At the ML-r2SCAN shifted to the HSE06 gap level, Al$_3$AgP$_2$Se$_2$ (space group P$\bar{4}$m2) shows a long-wavelength birefringence of 0.04. At the ML-r2SCAN shifted to the HSE06 gap + SOC level, PbRb$_2$BrCl$_3$ (space group I4mm) shows a long-wavelength birefringence of 0.08. According to ML-r2SCAN+rVV10 shifted to the HSE06 gap, ZnSbO$_2$Br (space group P2$_1$/m) has a long-wavelength birefringence of 0.13. According to ML-r2SCAN shifted to the HSE06 gap, BeMoSiO6 (space group C2/c) has a long-wavelength birefringence of 0.09.